A fitted model's guesses for known or invented materials:

Formula	Symmetry	System	Method	Remark	Result
BaZrO$_{3}$(100) with a Na$_{4}$OI$_{2}$(001) overlayer	-	-	ML-r2SCAN+rVV10	this method failed a lab check	W$_{sep}$ 0.48 J/m²
glassy TiO$_{2}$-TeO$_{2}$-Al$_{2}$O$_{3}$ (molar ratio 64.1:27.2:8.7)	-	-	ML-r2SCAN+rVV10	a learned potential made the glass	Young's modulus (Y) 91 GPa
K(110)/orthorhombic perovskite-type CaTiO$_{3}$(001) interface	-	-	ML-r2SCAN+rVV10	this method failed a lab check	W$_{sep}$ 0.70 J/m²
Sr4CoNiPO9	P-3	-	ML-r2SCAN+U+rVV10	-	bulk modulus 129 GPa
P-3m1 PtSe2(0001) on Cmcm TlI(010)	-	-	ML-r2SCAN+rVV10 with HSE06 band edges	this method failed a lab check	n-SBH 1.71 eV
BAs	F-43m	Ge on As's site, in the growth that favours it most	ML-r2SCAN with HSE06 band edges	further charges may be stable	defect formation energy with E$_{F}$ halfway between the VBM and CBM 0.63 eV
Sr7Bi23O40	C2/m	(110) surface	ML-r2SCAN	-	specific surface energy 0.35 J/m²
ScVPd6	P4/mmm	-	ML-r2SCAN	-	shear modulus of elasticity 76 GPa
triclinic C$_{12}$H$_{14}$N$_{4}$NiO$_{6}$	No. 2	-	ML-r2SCAN	-	electron effective mass m* 7.0 m₀
glassy Se$_{46}$Te$_{26}$Pb$_{16}$Sb$_{12}$	-	-	ML-r2SCAN	a learned potential made the glass	static relative permittivity 31.6
YZrCo2H6	Pmmn	-	ML-r2SCAN	-	E$_{f}$ -0.41 eV per atom
trigonal BiCdNpO$_{6}$ (bismuth cadmium neptunium oxide)	No. 163	-	ML-r2SCAN, quasi-harmonic to first order	-	direction-averaged linear expansion coefficient α$_{L}$(300 K) computed with the r2SCAN functional 8.5 ppm/K
film of ZnGa$_{2}$S$_{4}$(100) on RbLaSe$_{2}$(11$\bar{2}$0)	-	-	ML-r2SCAN+rVV10 with HSE06 band edges	-	valence band offset E$_{v}$(ZnGa$_{2}$S$_{4}$) − E$_{v}$(RbLaSe$_{2}$) -1.38 eV
rhombohedral Ba$_{3}$Au$_{7}$Ag$_{2}$ intermetallic	No. 166	-	ML-r2SCAN	-	bulk modulus 71 GPa
film of RbBr(100) on MgWO$_{4}$(010)	-	-	ML-r2SCAN+rVV10 with HSE06 band edges	-	valence band offset E$_{v}$(RbBr) − E$_{v}$(MgWO$_{4}$) 0.68 eV
tetragonal SrNi$_{2}$Ti$_{2}$O$_{7}$ (strontium nickel titanium oxide)	No. 139	-	ML-r2SCAN+U and HSE06	-	high-frequency dielectric constant 5.23
triclinic MnZrAs$_{4}$O$_{14}$	No. 2	-	ML-r2SCAN+U	-	predicted VBM–CBM gap 2.12 eV
amorphous Sn48Zr32Zn13Ga7 oxide	-	-	ML-r2SCAN+rVV10	a learned potential made the glass	formation energy E$_{f}$ -2.38 eV per atom
Ca$_{2}$CuO$_{2}$Br$_{2}$ homobilayer	-	-	ML-r2SCAN+rVV10	this method failed a lab check	work of separation W$_{sep}$ 0.274 J/m²
TiAl$_{3}$/F-terminated diamond(001) stack	-	-	ML-r2SCAN	-	interface energy E$_{int}$ -2.35 J/m²
AgCSO3F3	R-3	-	ML-r2SCAN	without LO-TO splitting	highest phonon wavenumber at q = 0 (without LO–TO splitting) 1260 1/cm
single-layer PtSe$_{2}$ on an Au(111) electrode	-	-	ML-r2SCAN+rVV10	-	rigid work of separation 0.80 J/m²
In0.4375Ga0.5625P/MgS0.9375Se0.0625 on In0.875Ga0.125P(001)	-	-	ML-HSE06+SOC	this method failed a lab check	valence band offset E$_{v}$(In$_{0.4375}$Ga$_{0.5625}$P) − E$_{v}$(MgS$_{0.9375}$Se$_{0.0625}$) 1.87 eV
tetragonal Tm$_{4}$Nb$_{8}$As$_{3}$Se$_{2}$S$_{3}$	No. 75	-	ML-r2SCAN+rVV10	without LO-TO splitting	highest phonon wavenumber at q = 0 (without LO–TO splitting) 359 1/cm
rhombohedral MgZnSe$_{2}$ (magnesium zinc selenide)	No. 160	-	ML-r2SCAN+rVV10	-	hole mass 0.94 m₀
amorphous Sb17As7S76	-	-	ML-r2SCAN+D3	a learned potential made the glass	energy of formation -0.04 eV per atom
hexagonal Gd$_{3}$CdAlS$_{7}$ (gadolinium cadmium aluminum sulfide)	No. 173	for T = 300 K	ML-r2SCAN	-	κ$_{lat}$ without phonon-isotope scattering 1.41 W/(m K)
amorphous Ge36Te59As5	-	-	ML-r2SCAN+rVV10	a learned potential made the glass	formation energy E$_{f}$ 0.07 eV per atom
monoclinic BaGeSiS$_{4}$	No. 11	-	ML-r2SCAN	-	bulk modulus 24.7 GPa
PdGe/AlN(10$\bar{1}$0) stack	-	-	ML-r2SCAN	-	interface energy E$_{int}$ 2.19 J/m²
SrGaBiS4	I23	-	ML-r2SCAN	-	ε$_{s}$ 25.1
rhombohedral CaV$_{2}$F$_{12}$ (calcium vanadium fluoride)	No. 146	-	ML-r2SCAN+U+rVV10	-	predicted VBM–CBM gap 3.70 eV